Values estimated by a neural network for materials that may not exist

Calculations on apatite Ca5P3O12F(0001) covered by trigonal ZrSe2(0001) with ML-r2SCAN+rVV10 (remark: this method failed a lab check) yield a work of separation of 0.28 J/m².

With ML-r2SCAN+rVV10, we obtain for monoclinic Ga2O3(100) covered by hexagonal LaCu2(0001) (remark: this method failed a lab check) a work of separation of 1.55 J/m².

Calculations on tetragonal AlInAs2(100) [zincblende (110)] covered by perovskite YScO3(001) with ML-r2SCAN+rVV10 (remark: this method failed a lab check) yield a work of separation of 1.85 J/m².

With ML-r2SCAN+rVV10, we obtain for orthorhombic AlInN2(100) [wurtzite (11-20)] covered by rhombohedral ZnCO3(10-14), lattice match 2 (remark: this method failed a lab check) a work of separation of 1.29 J/m².

Calculations on rhombohedral GaF3(01-12) covered by rhombohedral Ga3PO7(11-20), lattice match 2 with ML-r2SCAN+rVV10 (remark: this method failed a lab check) yield a work of separation of 1.58 J/m².

With ML-r2SCAN+rVV10, we obtain for P21/m MoTe2(001) on Fm-3m CsH(100) (remark: this method failed a lab check) a work of separation of 0.25 J/m².

Calculations on Pm-3m ZrIr3(100) on R-3m B6O(01-12) with ML-r2SCAN+rVV10 (remark: this method failed a lab check) yield a work of separation of 4.29 J/m².

Calculations on hexagonal CaAgAs(10-10) covered by cubic YB12(111) with ML-r2SCAN+rVV10 (remark: this method failed a lab check) yield a work of separation of 2.48 J/m².

With ML-r2SCAN+rVV10, we obtain for trigonal IrGe4(10-11) covered by tetragonal ZrSiSe(001) (remark: this method failed a lab check) a work of separation of 0.66 J/m².

With ML-r2SCAN+rVV10, we obtain for Im-3m Na(100) on I-42d MgGeAs2(110) (remark: this method failed a lab check) a work of separation of 1.00 J/m².

Calculations on β-TeO3(11-20) covered by scheelite-type ZrGeO4(112), lattice match 2 with ML-r2SCAN+rVV10 (remark: this method failed a lab check) yield a work of separation of 2.40 J/m².

Calculations on α-MoB(001) covered by tetragonal TaMoN(001) with ML-r2SCAN+rVV10 (remark: this method failed a lab check) yield a work of separation of 3.48 J/m².

With ML-r2SCAN+rVV10, we obtain for tetragonal Hf2Ge(211) covered by β′-TaRu(101) (remark: this method failed a lab check) a work of separation of 4.21 J/m².

With ML-r2SCAN+rVV10, we obtain for Pm-3m YPd3(111) on Pnma SrCO3(001) (remark: this method failed a lab check) a work of separation of 0.85 J/m².

With ML-r2SCAN+rVV10, we obtain for cubic Ge(111) covered by monoclinic LaVO4(001) (remark: this method failed a lab check) a work of separation of 0.86 J/m².

With ML-r2SCAN+rVV10, we obtain for Pm-3m HfRu(100) on I222 Ag2BaSnS4(001), fit 3 (remark: this method failed a lab check) a work of separation of 2.70 J/m².

Calculations on Fm-3m Pt(111) on P4/n SrBr2(110) with ML-r2SCAN+rVV10 (remark: this method failed a lab check) yield a work of separation of 0.77 J/m².

Calculations on tetragonal CuInSe2(101) covered by tetragonal PbTiO3(100) with ML-r2SCAN+rVV10 (remark: this method failed a lab check) yield a work of separation of 0.60 J/m².

With ML-r2SCAN+rVV10, we obtain for hexagonal MnAs(10-10) covered by tetragonal Cu2HgSiTe4(110) (remark: this method failed a lab check) a work of separation of 0.86 J/m².

With ML-r2SCAN+rVV10, we obtain for trigonal Sm2O2S(01-11) covered by trirutile Bi2MgO6(110) (remark: this method failed a lab check) a work of separation of 1.37 J/m².

Calculations on tetragonal ZrAl3(101) covered by tetragonal Ni3P(110) with ML-r2SCAN+rVV10 (remark: this method failed a lab check) yield a work of separation of 3.20 J/m².

Calculations on trigonal BaMg2Sb2(0001) covered by rhombohedral CdCN2(01-12) with ML-r2SCAN+rVV10 (remark: this method failed a lab check) yield a work of separation of 0.82 J/m².

With ML-r2SCAN+rVV10, we obtain for pyrochlore Bi2Ir2O7(110) covered by Td-WTe2(001), lattice match 2 (remark: this method failed a lab check) a work of separation of 0.56 J/m².

With ML-r2SCAN+rVV10, we obtain for R-3m CsICl2(0001) on I4/mmm Sr2ZnN2(110) (remark: this method failed a lab check) a work of separation of 0.59 J/m².